Estimates, from a fitted model

# ML-estimated compression modulus [gigapascals]; ML-estimated atomic volume [Å³/atom]; ML-estimated linear thermal expansion coefficient [10⁻⁶/K]
intermetallic Er6MnAl3Cu2, 76 21.8 13.7
sodium magnesium sulfide Na6MgS4, 34 22.2 26.5
BeCO3, 79 8.94 16.3
CoH2WO5, 73 10.32 13.4
B3NdO15Sm6, 150 13.24 8.6
intermetallic Sn7Ni3, 100 19.75 15.7
Fe(TaO3)3, 200 11.60 4.3
H2Mg(CO3)2, 50 9.40 19.4
intermetallic RuCo4, 200 11.68 10.6
Sr2NiS2Zn2Se2, 55 21.9 14.7
gold palladium telluride Au0.21Pd0.79Te2, 63 24.5 13.8
K2CdC2O6, 52 13.39 20.7
Si0.2Pb0.8, 40 30.9 18.3
Al6Mn5O27Sb4, 210 10.05 5.5
lutetium mercury oxide Lu2HgO4, 130 14.19 8.2
titanium copper fluoride TiCuF6, 16 12.87 22.1